These calculated values have been blurred a little, so none is exact

compound; space group; system; method; remark; +1/0 level, VBM-referenced [eV]
4H-SiC; P63mc; complex of an extra, interstitial C atom and a F interstitial; approximate HSE06; "the host may rearrange around C_i–F_i(+1); the host may rearrange around C_i–F_i(0)"; 1.72